Rough figures, taken from calculations and perturbed at random

beta-Si3N4 (P63/m), V_Si-O_i complex
functional: approximate HSE06
remark: v_Si–O_i can rearrange into a lower defect; v_Si can rearrange into a lower defect
binding energy of the pair in charge state +3: 4.68 eV

hexagonal La2O3 (P-3m1), N substituting for O paired with Sr on the La site
functional: approximate HSE06
remark: N_O(+4) may not be converged
binding energy (positive if they attract) (N_O(+4) + Sr_La(-1) → N_O–Sr_La(+3)): 1.22 eV